SrZrxSn1−xO3 (x = 0.25)/LaScO3 interface on BiScO3(001) | an ML model of a dielectric-dependent hybrid + spin-orbit coupling (remark: this method failed a lab check) | conduction band discontinuity ΔEc (positive if higher in LaScO3) 1.38 eV
Pt(001) on Ta-terminated Ta2N(0001) (ε-Fe2N structure) | ML-r²SCAN+rVV10 (remark: this method failed a lab check) | work of separation 6.44 J m⁻²
68.9SnO2·21.9ZnO·9.3In2O3 glass | ML-r²SCAN+rVV10 (remark: a learned potential made the glass) | ρ 6.52 g/cm^3
Ge32As27Te37Se4 glass | ML-HSE06 hybrid DFT (remark: a learned potential made the glass) | predicted band gap excluding tail states 1.37 eV
BaLaAuS3 in Cmcm | ML-r²SCAN and r²SCAN+rVV10 | low-frequency dielectric constant 17.1
CdSe(0001)A (P63mc) deposited on Ca2SnO4(010) (Pbam) | ML-r²SCAN+rVV10 with HSE06 band edges | valence band discontinuity ΔEv (positive if higher in CdSe) 1.61 eV
61.1GeO2-23.6Ta2O5-15.3Ga2O3 glass (mol%) | ML-r²SCAN with HSE06's shift (remark: a learned potential made the glass; this method failed a lab check) | predicted optical band gap Eg from the Tauc plot 4.89 eV
Ga29Ge29Al8Te28Se6 glass | ML-r²SCAN+D3 (remark: a learned potential made the glass) | ΔEf -0.24 eV/atom
48ZnO-27GeO2-15ZrO2-10SiO2 glass (mol%) | ML-r²SCAN+rVV10 (remark: a learned potential made the glass) | energy of formation -2.15 eV/atom
amorphous Co53Fe27B15Si5 | ML-r2SCAN meta-GGA (remark: a learned potential made the glass) | energy of formation -0.01 eV/atom
Cs2MnS2 in Ibam | ML-r2SCAN meta-GGA | κL (avg., isotopically pure, 300 K, r2SCAN-BTE) 1.04 W/m·K
double-layer PAsO3 | ML-r²SCAN+rVV10 (remark: this method failed a lab check) | work of separation 0.237 J m⁻²
Si0.7La0.26Ti0.04O0.935N0.623 glass | ML-r2SCAN meta-GGA (remark: a learned potential made the glass) | ΔEf -2.36 eV/atom
BeTiIn in Cmcm, #63 | ML-r²SCAN+rVV10 | predicted band gap 0.00 eV
Np4SeO2 in Cmcm, (023) surface | ML-r²SCAN+rVV10 | surface energy per unit area 1.13 J m⁻²
In0.1875Al0.125Ga0.6875As/AlxGa1−xP (x = 0.9375) interface on GaAs0.25P0.75(110) | ML-HSE06 + spin-orbit coupling (remark: this method failed a lab check) | valence band discontinuity ΔEv (positive if higher in In0.1875Al0.125Ga0.6875As) 1.30 eV
BaMgMnCo2F12 in Pmm2, #25 | ML-r²SCAN+U and HSE06 | high-frequency dielectric constant 2.46
Na23Al9O24 in Cm, #8 | ML-r²SCAN+rVV10 | shear modulus 34.9 GPa
InAs/InxAl1−xAs (x = 0.625) interface on GaSb(110) | ML-HSE06 + spin-orbit coupling (remark: this method failed a lab check) | valence band discontinuity ΔEv (positive if higher in InAs) 0.08 eV
Rb2Li2Tl2CuOs2Cl19 in P-1, #2, (100) face | ML-r2SCAN meta-GGA | surface energy per unit area 0.09 J m⁻²
AgTa0.25Nb0.75O3/SrHfO3 on GdScO3(001) | an ML model of a dielectric-dependent hybrid + spin-orbit coupling (remark: this method failed a lab check) | conduction band discontinuity ΔEc (positive if higher in SrHfO3) 2.81 eV
CdPt/amorphous ZrO2 gate stack | ML-r2SCAN meta-GGA (remark: a learned potential made the glass) | work per unit area to separate the interface without relaxation 1.10 J m⁻²
Li2YTlGa6O13 in P1 | ML-r2SCAN meta-GGA | electron effective mass 0.42 m0
TlSbH2F8 in C2/m, C on H's site | ML-DD-RSH-CAM (remark: further charges may be stable) | (0/−) thermodynamic transition level above the valence band edge 7.00 eV
Co3V2Si4O14 in C2/c, #15 | ML-r²SCAN+U | ΔHf -2.49 eV/atom
Cu7Al in Fm-3m, #225, neutral Cu vacancy, Cu-rich | ML-r2SCAN meta-GGA | defect formation energy 0.99 eV
LaSbGeO6 in P21/c, #14 | ML-HSE06 hybrid DFT | predicted band gap 4.96 eV
Y3Ga4Ge2 in C2/m, #12 | ML-r2SCAN meta-GGA | ΔHf -0.77 eV/atom
Na2(BH4)Br in I41/a, #88 | ML-r²SCAN+rVV10 | κL (avg., isotopically pure, 300 K, r2SCAN-BTE) 1.11 W/m·K
MnGa(110) (P4/mmm) deposited on C(110) (Fd-3m), fit 2 | ML-r²SCAN+rVV10 with HSE06 band edges (remark: this method failed a lab check) | n-type Schottky barrier 4.23 eV
Hf3TaGa2C2 in P3m1, #156 | ML-r²SCAN+rVV10 | K0 167 GPa
Ca2P6O17 in P21, #4, O vacancy, at the allowed chemical potentials that minimize its formation energy | ML-r²SCAN with HSE06 band edges (remark: further charges may be stable) | formation energy with the Fermi level at midgap 1.07 eV